Task: estimate the ML-r2SCAN+rVV10 result for CoSi₂(111) on rhombohedral LaAlO₃(0001) (remark: this method failed a lab check).
Answer: work of separation 1.3 J/m²

Task: estimate the ML-r2SCAN+rVV10 with HSE06 band edges result for ScAuSn(110)/CuInS₂(101).
Answer: valence offset (film less substrate) 0.9 eV

Task: estimate the ML-DFT (LDA) result for Mn₂AlSi₂ (space group P3̄m1, No. 164).
Answer: shear modulus 91 GPa

Q: What does ML-RPBE give for Ti₄IrC₂ (131) (space group Cmcm, No. 63)?
A: The adsorption energy of H2O by RPBE is -0.9 eV.